Values estimated by a neural network for known or invented materials

* HfGeO4 (112) covered by Re (0001): ML-r²SCAN+rVV10 with HSE06 band edges Schottky barrier Φn 2.69 eV